ML estimates for real and hypothetical materials (not first-principles results).

ML-r2SCAN, quasi-harmonic to first order gives TaAlO4 (#109) a r2SCAN-calculated average linear thermal expansivity at room temperature of 4.7 ×10⁻⁶ K⁻¹.